{"compound": "Al2GeSe", "space_group": "P-4m2", "system": "(001) surface, from the bulk band edges", "method": "ML-r2SCAN+rVV10", "ionization potential [eV]": 5.51}
{"compound": "PtSbSc", "space_group": "F-43m", "system": "substitutional C impurity at the Sb site", "method": "ML-r2SCAN with HSE06 band edges", "remark": "further charges may be stable", "trap level Et − Ev (−/0) [eV]": 0.00}
{"compound": "(10-14) AlGe3O8Rb surface", "space_group": "R-3m", "method": "ML-r2SCAN", "ionization potential [eV]": 6.37}
{"compound": "β-Al1.25In0.5Ga0.25O3/β-In0.5Ga1.5O3 on β-Ga2O3(001)", "method": "an ML model of a dielectric-dependent hybrid + SOC", "remark": "this method failed a lab check", "band offset VBM(first layer) − VBM(second layer) [eV]": -0.27}
{"compound": "Au2Cd2Co2InIr4", "space_group": "P1", "method": "ML-r2SCAN", "G [GPa]": 53}
{"compound": "NaAgSe", "space_group": "Pmma", "method": "ML-r2SCAN", "predicted electronic band gap [eV]": 1.35}
{"compound": "Hg(OH)2", "space_group": "Cm", "method": "ML-HSE06", "ε∞": 3.45}
{"compound": "β-(InxGa1−x)2O3 (x = 0.125)/β-(AlxGa1−x)2O3 (x = 0.375), pseudomorphic on β-Al0.5In0.25Ga1.25O3(010)", "method": "an ML model of a dielectric-dependent hybrid + SOC", "remark": "this method failed a lab check", "band offset VBM(first layer) − VBM(second layer) [eV]": -0.07}
{"compound": "Co4Ge3Si", "space_group": "P21/m", "method": "ML-PBEsol", "room-temperature resistivity [μΩ cm]": 17.4}
{"compound": "Pt5Si", "space_group": "R3m", "method": "ML-r2SCAN", "bulk elastic modulus [GPa]": 244}
{"compound": "F4RbRu", "space_group": "C2", "system": "T/K = 300", "method": "ML-r2SCAN", "κL (isotopically pure) [W/(m·K)]": 1.15}
{"compound": "CaSiO3 (calcium metasilicate)", "space_group": "C2/c", "system": "(0 0 1) facet, from the bulk band edges", "method": "ML-HSE06", "ionization potential [eV]": 7.72}
{"compound": "YNiBi(100)/InN(11-20) stack", "method": "ML-r2SCAN+rVV10", "remark": "this method failed a lab check", "work of separation per unit area [J/m2]": 2.03}
{"compound": "Ga(010) on HfO2(111) (baddeleyite structure)", "method": "ML-r2SCAN+rVV10 with HSE06 band edges", "n-type SBH [eV]": 1.72}
{"compound": "(1 0 -1) ordered LaScTe1.5Se1.5 surface", "space_group": "C2/m", "method": "ML-r2SCAN+rVV10", "surface energy σ [J/m2]": 0.49}
{"compound": "Mg2Y3Pt9P7", "space_group": "C2/m", "method": "ML-r2SCAN+rVV10", "G [GPa]": 45.2}
{"compound": "AuMo4N2Pd", "space_group": "P-3m1", "method": "ML-r2SCAN", "G [GPa]": 87}
{"compound": "Bi2MgTiO6 (bismuth magnesium titanate)", "space_group": "P1", "method": "ML-HSE06", "ε∞": 5.05}
{"compound": "amorphous Ta2O5-SiO2 (molar ratio 39.9:60.1)", "method": "an ML model of a learned potential", "density ρ [g/cm³]": 4.80}
{"compound": "NaTaO3/BaHfxTi1−xO3 (x = 0.25), pseudomorphic on LaScO3(001)", "method": "an ML model of a dielectric-dependent hybrid + SOC", "remark": "this method failed a lab check", "band offset VBM(first layer) − VBM(second layer) [eV]": -0.08}
{"compound": "(02-21) Al3BV5 surface", "space_group": "R3", "method": "ML-r2SCAN", "work function φ [eV]": 4.22}
{"compound": "amorphous Mg46Si30Se17As7", "method": "ML-r2SCAN+rVV10", "remark": "a learned potential made the glass", "formation energy E_f [eV atom⁻¹]": -0.49}
{"compound": "Ir", "space_group": "Fm-3m", "system": "dilute Mg solute", "method": "ML-r2SCAN", "solution energy E_sol (elemental solute reference) [eV]": -0.77}
{"compound": "RbCrP2S7", "space_group": "C2", "method": "ML-r2SCAN and HSE06", "static relative permittivity": 8.3}